BaCu2GeO4 (P3121) by ML-r2SCAN+rVV10 (remark: without LO-TO splitting) → ω_max(Γ) 769 cm-1
La2SeS2 (P-3m1) by ML-DFT-r2SCAN (remark: without LO-TO splitting) → ω_max(Γ) 256 cm-1
Sm2RuO5 (P21/c) by ML-PBEsol+U (remark: without LO-TO splitting) → ω_max(Γ) 720 cm-1
diindium pentatelluride (In2Te5) (I4/m) by ML-r2SCAN+rVV10 (remark: without LO-TO splitting) → ω_max(Γ) 197 cm-1